Surrogate-model predictions

compound; theory; remark; work of separation [J/m²]
cubic TmAu(110)/tetragonal GeO2(110); ML-predicted r2SCAN+rVV10; this method failed a lab check: work of separation; 2.41